Rough figures, taken from calculations and perturbed at random

Q: What does approximate r2SCAN give for the nitrogen–vacancy pair moving on the oxygen sublattice in bixbyite scandia (singly negative)?
A: The 3D migration energy barrier Em is 2.98 eV.

Q: What does approximate r2SCAN give for N_i diffusion in ordered ferroelectric Hf0.5Zr0.5O2 (triply positive)?
A: The energy barrier for migration along [1 -1 0] is 1.2 eV.

Task: estimate the approximate HSE06 result for Ti_i diffusion in zinc-blende ZnS (singly positive, unpaired electrons: 3) (remark: If the spin changes on the way, to 1 unpaired electrons, the barrier in r2SCAN could be as low as 1.22 eV; If the spin changes on the way, to 1 unpaired electrons, the barrier in HSE06 could be as low as 1.34 eV).
Answer: 3D migration energy barrier Em 1.27 eV

Task: estimate the approximate r2SCAN result for Cl migration by the interstitial mechanism in ZrO2 (space group P42/nmc) (tetragonal, charge +1) (remark: r2SCAN's barrier changed by -1.27 eV from the smaller supercell to the larger, so it may not be converged in the cell's size; With this defect the whole of the smaller supercell can distort from the tetragonal structure, and fall in r2SCAN by 1.2 eV).
Answer: (0 0 1) in-plane migration barrier 1.5 eV

Q: What does approximate HSE06 give for Ag migration by the interstitial mechanism in LiTaO3 (space group R3c) (rhombohedral, charge +2, unpaired electrons: 1)?
A: The (0 0 1) in-plane migration barrier is 2.03 eV.

Task: estimate the approximate HSE06 result for Ag_i diffusion in fluorite-type calcium fluoride (net charge 0, unpaired electrons: 1).
Answer: 3D migration energy barrier Em 1.16 eV

Q: What does approximate r2SCAN give for Mo_i diffusion in orthorhombic yttrium fluoride (doubly positive, unpaired electrons: 2)?
A: The energy barrier for migration along [0 1 0] is 1.59 eV.

Q: What does approximate r2SCAN give for Ge migration by the vacancy mechanism in Nb (space group Im-3m) (bcc, on Nb's site, paired with a vacancy of Nb)?
A: The 3D migration energy barrier Em is 0.97 eV.

Task: estimate the approximate r2SCAN result for N_i diffusion in zircon-type ZrSiO4 (triply positive).
Answer: 3D migration energy barrier Em 2.25 eV

Q: What does approximate HSE06 give for the boron–vacancy pair moving on the silicon sublattice in 4H-silicon carbide (doubly negative, unpaired electrons: 3)?
A: The (0 0 1) in-plane migration barrier is 3.21 eV.

Task: estimate the approximate r2SCAN result for the gallium–vacancy pair moving on the gold sublattice in fcc gold.
Answer: 3D migration energy barrier Em 0.05 eV

Task: estimate the approximate r2SCAN result for the yttrium–vacancy pair moving on the indium sublattice in bixbyite indium(III) oxide (triply negative).
Answer: 3D migration energy barrier Em 1.97 eV

Task: estimate the approximate r2SCAN result for Ag_i diffusion in tetragonal tin monoxide (singly positive).
Answer: (0 0 1) in-plane migration barrier 0.66 eV

Task: estimate the approximate HSE06 result for Al migration by the interstitial mechanism in SiO2 (space group P3221) (α-quartz, charge +3).
Answer: energy barrier for migration along [0 0 1] 0.35 eV

Q: What does approximate r2SCAN give for Ni_i diffusion in θ-aluminum oxide (doubly positive, unpaired electrons: 2)?
A: The energy barrier for migration along [0 1 0] is 0.63 eV.

Task: estimate the approximate HSE06 result for C_i diffusion in hexagonal lanthana (net charge +4) (remark: The lowest form's or the saddle's largest moves, in the smaller cell and then in HSE06, add up to over 0.8 Å, so HSE06's value is less sure).
Answer: (0 0 1) in-plane migration barrier 1.62 eV

Task: estimate the approximate HSE06 result for C_i diffusion in orthorhombic disilicon dinitride oxide (net charge 0) (remark: At the highest saddle the closed shell isn't the lowest electronic state).
Answer: 3D migration energy barrier Em 4 eV